S vacancy in LiTlThS3 (Cmcm) was studied in ML-r2SCAN+rVV10 with HSE06 band edges (remark: further charges may be stable), where its transition level above valence band (0/-1) equals 2.72 eV.